Estimates, from a fitted model

Table. ML-estimated enthalpy of formation [eV per atom].
Sr3N2 | -0.70
TiNiAu2 (space group Fm-3m) | -0.33
WSeO5 | -1.60
Ba2MgAs2O8 | -2.56
ReCs2H9 | -0.24
B3I2 | -0.10
Pr5As3 | -1.29
EuFe4 | 0.03
SrCe0.92Y0.08O2.975 | -3.53
La5Ba6Br27 | -2.44
SnSrH6 | -0.07
Sn6ZnMn3Gd6O28 | -2.63
Rb2As3 | -0.47
NI3 | 0.35
Cd2Te3O8 (space group C2/c) | -1.25
Ga4Be3Se6S3 | -0.91
Sb2O7 | -0.82
Bi2Ge4O12Sr | -1.90
Zr0.98Co0.02O2 | -3.77
monoclinic Na3TeN3 (space group Cc, no. 9) | -0.16
RhTl | -0.06
Ta4Eu2O13 | -3.32
Be(SbF6)2 | -2.56
MgH12S6Cl2 | -0.46